Surrogate-model predictions

Within surrogate r2SCAN+rVV10, a cubic SrTl(110)/tetragonal ZnSnP2(101) junction (remark: this method failed a lab check: work of separation) is found to have a work of interfacial separation of 1.36 J/m2.

Within surrogate r2SCAN+rVV10, a fcc Pt(111)/hexagonal LaCu2(10-10) junction is found to have a work of interfacial separation of 4.12 J/m2.

a 413 MAX phase AlTi4N3(0001)/TaN(10-11) [P-6m2] junction was studied in surrogate r2SCAN+rVV10, where its work of interfacial separation equals 4.39 J/m2.

a cubic Sr3SnO(100)/cubic Cs2TeCl6(110) junction was studied in surrogate r2SCAN+rVV10 (remark: this method failed a lab check: work of separation), where its work of interfacial separation equals 1.85 J/m2.

a bcc W(110)/tetragonal Ni3P(101) junction was studied in surrogate r2SCAN+rVV10, where its work of interfacial separation equals 4.72 J/m2.

a hexagonal ZnO(10-10)/zircon-type CaCrO4(110) junction was studied in surrogate r2SCAN+rVV10, where its work of interfacial separation equals 0.73 J/m2.

Within surrogate r2SCAN+rVV10, a hexagonal HfB2(0001)/rhombohedral As(0001) junction is found to have a work of interfacial separation of 2.64 J/m2.

a cubic Pd16S7(110)/orthorhombic CaBr2(010) junction was studied in surrogate r2SCAN+rVV10 (remark: this method failed a lab check: work of separation), where its work of interfacial separation equals 0.71 J/m2.

P6322 BaAl2O4(0001) on R-3 ZnTiO3(0001) was studied in surrogate r2SCAN+rVV10, where its work of interfacial separation equals 2.42 J/m2.

a trigonal Ag2F(10-10)/zinc-blende BeTe(100) junction was studied in surrogate r2SCAN+rVV10 (remark: this method failed a lab check: work of separation), where its work of interfacial separation equals 2.38 J/m2.

Within surrogate r2SCAN+rVV10, P4/mmm TiAlN2(110) [rock salt (100)] on Cmcm BaZnOS(010) (remark: this method failed a lab check: work of separation) is found to have a work of interfacial separation of 0.57 J/m2.

a wurtzite-stannite Cu2MgSiSe4(010)/fluorite CaF2(111) junction was studied in surrogate r2SCAN+rVV10, where its work of interfacial separation equals 0.33 J/m2.

Within surrogate r2SCAN+rVV10, Fm-3m Co2MnGe(100) on I4/mcm Pt3Ge(101) is found to have a work of interfacial separation of 3.89 J/m2.

Pnma PrScO3(100) on Fm-3m HfO2(110) was studied in surrogate r2SCAN+rVV10, where its work of interfacial separation equals 1.97 J/m2.

Within surrogate r2SCAN+rVV10, a fcc Cu(100)/C15 ScNi2(100) junction is found to have a work of interfacial separation of 3.81 J/m2.

a perovskite YScO3(100)/cubic Rb2Se(110) junction was studied in surrogate r2SCAN+rVV10, where its work of interfacial separation equals 0.92 J/m2.